Machine-learned estimates follow: all values approximate what the named method would give, and none is a calculation or measurement. Some random noise has been added.

Based on ML-estimated HSE06, the defect-pair binding energy (all species neutral, positive for attraction) for the Nb-on-Ge substitution paired with substitutional Hf on the Ge site at nearest-neighbour distance in SiGe, ordered as zinc blende (the real alloy is random) is estimated at 0.9 eV.
The ML-estimated HSE06 pair stabilization energy (energy saved by combining two neutral defects into a neutral complex) for an extra Ni atom between lattice sites next to an extra Nb atom between lattice sites in germanium is 0.8 eV.
The ML-estimated HSE06 number for the total complex binding energy (summed formation energies of the neutral constituents minus that of the neutral cluster) of the vacancy-dopant cluster ZnSnV in Ge (Fd-3m) is about 1.72 eV.
The short answer is that the ML-estimated HSE06 pairwise binding energy for a defect pair in Si with the Ba_Si substitutional defect next to a substitutional Ti atom (remark: all defects neutral) is about 2.26 eV.
